ML estimates for real and hypothetical materials (not simulated directly)

Cs2LiSmF6 (space group No. 225) by ML-r2SCAN+U => hole density-of-states effective mass 20 m_0
CsAg3Zn4F12 (space group No. 204) by ML-r2SCAN => hole density-of-states effective mass 25 m_0
C7H7CuINO2 (space group P21/c) by ML-r2SCAN+rVV10 => hole density-of-states effective mass 7 m_0
B14H12Co3Ta2O12 (space group No. 2) by ML-r2SCAN+rVV10 => hole density-of-states effective mass 7 m_0
Na3AlSc2S6 (space group C2/m) by ML-r2SCAN => hole density-of-states effective mass 1.9 m_0
Sr3LaRuIrO9 (space group No. 186) by ML-r2SCAN => hole density-of-states effective mass 8 m_0
CoCr3Sb2(PO4)6 (space group No. 146) by ML-r2SCAN+U => hole density-of-states effective mass 9 m_0
C10H9BrClNO2 (space group No. 4) by ML-r2SCAN+rVV10 => hole density-of-states effective mass 9 m_0
SrMgMnSe3 (space group No. 62) by ML-r2SCAN => hole density-of-states effective mass 3.7 m_0
K3CuO2F2 (space group No. 167) by ML-r2SCAN+rVV10 => hole density-of-states effective mass 20 m_0
Na6Co2S5O9 (space group No. 60) by ML-r2SCAN+U => hole density-of-states effective mass 12 m_0
TlMg2SbO6 (space group No. 2) by ML-r2SCAN+rVV10 => hole density-of-states effective mass 7 m_0